Properties predicted by machine learning for real and hypothetical materials (not calculations)

When neutral V_Na in As3Na15S20Sb2 (space group Cm, monoclinic) (Na-rich) is calculated with ML-r²SCAN+rVV10, the formation energy is 3.3 eV.
We ran ML-r²SCAN+rVV10 with HSE06 band edges on As_S in BaS2 (space group C2/c, monoclinic) (remark: further charges may be stable) and found that its (+/0) donor level above the valence band is 0.6 eV.
When I_S in CuIn2PS2 (space group I-4m2, tetragonal) is calculated with ML-hybrid DFT (HSE06) (remark: further charges may be stable), the (0/-) acceptor level above the valence band is 1.2 eV.
We ran ML-r²SCAN+U+rVV10 and HSE06 on C5H11MnMoO6 (space group Cc) and found that its static relative permittivity is 4.6.
When Au3Br2Rb5 (space group R-3m, rhombohedral) is calculated with ML-DFT (r2SCAN), the shear modulus is 6 GPa.
We ran ML-r²SCAN+rVV10 with HSE06 band edges on the Ga2O3(0001) (corundum structure)/Ru(0001) interface and found that its n-type Schottky barrier is 1.8 eV.
We ran ML-DFT (r2SCAN) on the (001) surface of RaPdF4 (space group I4/mcm) (from the bulk band edges) and found that its ionization potential (IP) is 6.7 eV.
When the (10-14) surface of C2ScV (space group R-3m, rhombohedral) is calculated with ML-RPBE, the H adsorption energy (RPBE) is -0.7 eV.
When the Cu2ZnGeTe4(001)/SnO2(100) heterojunction, fit 2 is calculated with ML-r²SCAN+rVV10 with HSE06 band edges, the ΔEv (film relative to the substrate) is 3.2 eV.
When the (01-12) surface of F6Fr2GaNa (space group R-3m, rhombohedral) (from the bulk band edges) is calculated with ML-DFT (r2SCAN), the ionization potential (IP) is 6.9 eV.
When amorphous Si19Ga16As46Te19 is calculated with ML-r²SCAN+D3 (remark: a learned potential made the glass), the estimated electronic band gap ignoring tail states is 1.4 eV.
When O3PbSn2 (space group Cmcm, orthorhombic) is calculated with ML-r²SCAN+rVV10, the direction-averaged phonon thermal conductivity of the isotopically pure crystal at 300 K from the Boltzmann transport equation with r2SCAN is 3.2 W m-1 K-1.